These calculated values have been blurred a little, so none is exact.

Result for a defect pair of an O-site vacancy and Ga on the Mg site in rocksalt magnesium oxide, approximate HSE level, pair binding energy (positive if bound) for neutral pair from neutral constituents: about 1.3 eV.
With exchange and correlation described by approximate HSE, the pair binding energy (positive if bound) for neutral pair from neutral constituents for Cl on S's site next to N on S's site in 2H-WS2 (P63/mmc) is 1.61 eV.
This section concerns a defect pair of Zn on the Ga site and Li on the Ga site in β-gallium oxide, whose pair binding energy (positive if bound) for neutral pair from neutral constituents in approximate HSE is about 1.09 eV.
The approximate HSE value of the pair binding energy (positive if bound) for neutral pair from neutral constituents for a defect pair of Hf on the Ga site and C on the O site in beta-gallium oxide (C2/m) is about 0.17 eV.
Going by approximate HSE, the pair binding energy (positive if bound) for neutral pair from neutral constituents for a defect pair of an O-site vacancy and Mg on the Cu site in cuprite (cuprous oxide) (remark: Mg_Cu–v_O(0) has rearranged away from the named sites) should be 0.82 eV.
Using approximate HSE, we find that the pair binding energy (positive if bound) for neutral pair from neutral constituents for a defect pair of a Sr-site vacancy and La on the Sr site in tetragonal strontium titanate (remark: sensitive to the host's soft mode; the perfect host can distort, which the reference lacks; the host may rearrange around v_Sr(0)) is about 2.12 eV.
For reference, the approximate HSE pair binding energy (positive if bound) for neutral pair from neutral constituents for a defect pair of a C-site vacancy and a C-site vacancy in 4H-silicon carbide is 1.7 eV.
Approximate HSE puts the pair binding energy (positive if bound) for neutral pair from neutral constituents for Sn on Ga's site next to Zn on Ga's site in wurtzite GaN (P63mc) at 3.15 eV.
Method: approximate HSE; property: pair binding energy (positive if bound) for neutral pair from neutral constituents; structure: Cl on S's site next to Nb on W's site in 2H-WS2 (P63/mmc); value: about 1.56 eV.
The value we adopt for the approximate HSE pair binding energy (positive if bound) for neutral pair from neutral constituents of a defect pair of Sn at a substitutional site and B at a substitutional site in germanium-I is -0.4 eV.
System: a defect pair of La on the Zr site and La on the Zr site in ordered Hf0.5Zr0.5O2 (Pc, an ordered alloy) (remark: La_Zr–La_Zr(0) has rearranged away from the named sites; the host may rearrange around La_Zr–La_Zr(0)); functional: approximate HSE; pair binding energy (positive if bound) for neutral pair from neutral constituents: 0.83 eV.
